Crystal & Symmetry & Theory & Remark & Estimated band gap [eV] \\
\hline
MgAlSbTe & R3m & ML-HSE & - & 2.2 \\
Sr₄Ba₃Sb₂S₆O₂₄ & P1̄ & ML-HSE & - & 5.3 \\
Hf₃AlNdPb₂SrO₁₂ & C2/c & ML-HSE & 4f levels left out & 4.3 \\
Gd₂Ge₂O₇ & P4₁2₁2 & ML-HSE & - & 5.7 \\
UAgTlS₃ & Cmcm & ML-HSE & - & 2.1 \\
Sr₅NaGeSe₅ & P4̄2m & ML-HSE06+D3 & - & 0.6 \\
Ba₃Rb₂I₈ & C2/m & ML-HSE & - & 4.9 \\
Ta₂BaN₄ & Cc & ML-HSE & - & 3.7 \\
Ru₂Y₂CP₂ & C2/m & ML-HSE & - & 0.0 \\
Ir₂TiO₆ & C2/m & ML-HSE & - & 0.0 \\
Mg₃GeTe₄ & I4̄2m & ML-HSE & - & 1.7 \\
Rh₂Rb₈S₃ & C2/m & ML-HSE & - & 0.8 \\
CdZn3(NH2)4F4 & P1 & ML-HSE & - & 4.4 \\
In₃O₇P & R3m & ML-HSE & - & 3.8 \\
Al₅CuTe₈ & C2 & ML-HSE & - & 1.7 \\
Zr₃Ba₄Se₁₀ & I4/mmm & ML-HSE & - & 0.7 \\
Li₄Na₆Ge₅O₁₀ & P2/m & ML-HSE & - & 2.8 \\
GaInSeS₂ & Cmc2₁ & ML-HSE & - & 2.4 \\
Sn₆Li₆Po₃N₁₀ & R3 & ML-HSE & - & 1.2 \\
CaSb2Br2 & R-3m & ML-HSE06+D3 & - & 1.3 \\
PtPdSc₂Sb₂ & Pm & ML-G0W0 with spin-orbit coupling & - & 0.6 \\
AlGa₃Te₂Pb₄Se₈ & P2₁ & ML-HSE & - & 2.1 \\
Ge5H8C5I6N2 & C2/m & ML-HSE & - & 2.1 \\
C₇H₁₀N₂O₆ & P2₁ & ML-HSE & - & 5.1 \\